amorphous SiO2/HfO2 gate stack with 75% Sn–25% B oxide dipole layer by ML-r²SCAN (remark: a learned potential made the glass; this method failed a lab check; the HfO2 is largely crystalline) → threshold shift -0.041 V
AgPuTiS4 (Imma, #74) by ML-r²SCAN → energy of formation -1.43 eV/atom
AgMg3O4 (Pm-3m, #221), (2 1 0) slab by ML-RPBE → adsorption energy of C by RPBE 3.57 eV
amorphous Ni52Ba48 oxynitride with 19% N by ML-r2SCAN+rVV10 (remark: a learned potential made the glass) → Young's modulus 46.9 GPa
ThAgPb (I4/mmm), (112) surface by ML-r²SCAN → work function 3.76 eV
Li4SeS (P21, #4) by ML-HSE (remark: without LO-TO splitting) → top optical phonon 445 cm-1
In6Ge4Pt3Se2S15 (R-3, #148) by ML-HSE06+D3 → estimated band gap 1.67 eV
thulium orthoniobate (C2/c, #15) by ML-r²SCAN → static permittivity 20.0
Mg4InGa4Ir2 (C2/m, #12) by ML-r²SCAN → plasma frequency 3.95 eV
Ta2NbTe2Se4 (P3m1) by ML-r2SCAN+rVV10 → shear modulus 24.6 GPa
Sn4WSiO9 (I-4, #82), interstitial W diffusion, ion charge: 2, path: the easiest by ML-r2SCAN on a learned potential's paths → migration barrier 1.37 eV
Cs6H4S (Cmcm, #63), neutral H vacancy (V_H), H-rich by ML-r2SCAN+rVV10 → defect formation energy 1.07 eV
Si0.3125Ge0.6875/ZnSe on Si0.375Ge0.625(001) by ML-HSE06+SOC (remark: this method failed a lab check) → hole barrier from the first layer into the second 1.21 eV
K4Ca2ScAl7Ge8 (Ima2, #46) by ML-r²SCAN → energy of formation -0.38 eV/atom
ScTa3S6 (Cmcm, #63), (0 0 1) slab by ML-r2SCAN+rVV10 → surface energy 1.16 J/m2
HfTiS4 (C2/m, #12) by ML-r2SCAN+rVV10 → estimated band gap 0.50 eV